Approximate values: calculated results with some random noise added.

For the E_seg relative to the bulk of As for Ge in the film (site 5, with 5 Ti, 1 Ge and 1 Si as neighbours) at a contact of amorphous Ti0.33(Si,Ge)0.67 on Si0.5Ge0.5, sample 2, approximate r²SCAN (Ansatz, on VASP's structure) yields -1.12 eV.
The approximate r²SCAN (VASP, relaxed, spin orbit: False) E_seg relative to the bulk for Al-doped a-Hf0.50Si0.50/Si contact sample 2 (dopant on Si site 1, layer 2, coordination: 1 Hf + 4 Si) is -1.17 eV.
Modelling wide sample 7 of an amorphous Ti0.50Si0.50 contact on Si with Sb at interstitial site 2 of the film (neighbours: 3 Ti, 6 Si) with approximate r²SCAN (VASP, relaxed, k points: 3, spin orbit: False), one finds that the E_seg relative to the bulk is about -0.3 eV.
For the E_seg relative to the bulk for P for Si in plane 4 (site 2, with 4 Si as neighbours) at a contact of amorphous Co0.50Si0.50 on Si, sample 1, the approximate r²SCAN (Ansatz, on VASP's structure) value is -0.5 eV.
[approximate r²SCAN (Ansatz, unrelaxed)] The E_seg relative to the bulk for B_Si at the a-Ti0.50Si0.50/Si contact (plane 3, site 1, 4 Si neighbours, sample 19) is -0.61 eV.
Property: E_seg relative to the bulk; system: the P-doped a-Ti0.50Si0.50/Si contact (wide sample 4, dopant on Si site 8 in the film, next to 4 Ti + 5 Si); approximate HSE06 + spin-orbit coupling value: about -0.9 eV.
Using approximate HSE06 + spin-orbit coupling, we find that the E_seg relative to the bulk for As_Si at the a-Ti0.50Si0.50/Si contact (plane 5, site 1, 4 Si neighbours, sample 14) is -0.32 eV.
For B_Si at the a-Ti0.50Si0.50/Si contact (plane 4, site 1, 4 Si neighbours, sample 5), the approximate r²SCAN (Ansatz, on VASP's structure) E_seg relative to the bulk is -1.1 eV.
Using approximate HSE06 + spin-orbit coupling, we find that the E_seg relative to the bulk for Sb replacing Si at site 5, coordinated by 7 Ti and 1 Ge, in the amorphous layer of an a-Ti0.50(Si,Ge)0.50/Si0.5Ge0.5 contact (sample 21) is -1.44 eV.
The E_seg relative to the bulk obtained with approximate HSE06 + spin-orbit coupling for the Sb-for-Si substitution in layer 4 of wide a-Ti0.50(Si,Ge)0.50/Si0.5Ge0.5 interface sample 6 (site 1, NN: 1 Ge + 3 Si) is about -0.64 eV.
In the case of As for Ge in the film (site 5, with 3 Ti, 2 Ge and 1 Si as neighbours) at a contact of amorphous Ti0.33(Si,Ge)0.67 on Si0.5Ge0.5, sample 4, the E_seg relative to the bulk from approximate r²SCAN (Ansatz, on VASP's structure) is about -1.07 eV.
Property: E_seg relative to the bulk; system: the S-for-Si substitution in layer 3 of wide a-Ti0.50(Si,Ge)0.50/Si0.5Ge0.5 interface sample 3 (site 2, NN: 3 Ge + 1 Si); approximate HSE06 + spin-orbit coupling value: about -1.66 eV.
